According to ML-r²SCAN+rVV10 with HSE06 band edges, Sn substituting for As (Sn_As) in TlAsSe2 [#61] (at the chemical potential limit most favorable to the defect) (remark: further charges may be stable) has a defect formation energy at mid-gap of 0.46 eV.

At the ML model of the study of a defect (r²SCAN+rVV10, against HSE06's band edges) level, interstitial B in PbS [Cmcm] (remark: further charges may be stable) shows an energy of formation of the defect with the Fermi energy at the gap centre, in the growth limit that favours it of 1.07 eV.

According to ML-r²SCAN with HSE06 band edges, Ba on P's site in Ba3Sb2P4 [P-1] (in the growth that favours it most) (remark: further charges may be stable) has a defect formation energy at mid-gap of 2.43 eV.

According to an ML model of the study of a defect (r²SCAN+rVV10, against HSE06's band edges), the C interstitial (C_i) in Cu2SiTe3 [#9] (remark: further charges may be stable) has an energy of formation of the defect with the Fermi energy at the gap centre, in the growth limit that favours it of 3.64 eV.

At the ML-r²SCAN with HSE06 band edges level, a vacancy on the Cu sublattice (V_Cu) in stannite-type Cu2CoSnS4 (at the chemical potential limit most favorable to the defect) (remark: further charges may be stable) shows a defect formation energy at mid-gap of 0.33 eV.

At the ML model of the study of a defect (r²SCAN, against HSE06's band edges) level, Ru at a substitutional site (Ru_N) in N [#227] (remark: further charges may be stable) shows an energy of formation of the defect with the Fermi energy at the gap centre, in the growth limit that favours it of 5.10 eV.

At the ML-r²SCAN with HSE06 band edges level, Gd substituting for Au (Gd_Au) in AuInSnS3 [#63] (at the chemical potential limit most favorable to the defect) (remark: further charges may be stable) shows a defect formation energy at mid-gap of 1.87 eV.

According to ML-r²SCAN+rVV10 with HSE06 band edges, Al substituting for Zn (Al_Zn) in YZnInS3 [#63] (at the chemical potential limit most favorable to the defect) (remark: further charges may be stable) has a defect formation energy at mid-gap of 0.55 eV.

According to an ML model of the study of a defect (r²SCAN, against HSE06's band edges), Sc substituting for Sn (Sc_Sn) in Sn2HgSrTeS3 [#8] (remark: further charges may be stable) has an energy of formation of the defect with the Fermi energy at the gap centre, in the growth limit that favours it of 1.02 eV.

According to ML-r²SCAN+rVV10 with HSE06 band edges, a S-on-Bi antisite (S_Bi) in Bi3AsS6 [#2] (at the chemical potential limit most favorable to the defect) (remark: further charges may be stable) has a defect formation energy at mid-gap of 0.90 eV.

At the ML model of the study of a defect (r²SCAN+rVV10, against HSE06's band edges) level, Al substituting for Sn (Al_Sn) in RhSnCl5 [#14] (remark: further charges may be stable) shows an energy of formation of the defect with the Fermi energy at the gap centre, in the growth limit that favours it of 1.97 eV.

At the ML-r²SCAN with HSE06 band edges level, Li on H's site in C15H16INO3 [P21] (in the growth that favours it most) (remark: further charges may be stable) shows a defect formation energy at mid-gap of 1.10 eV.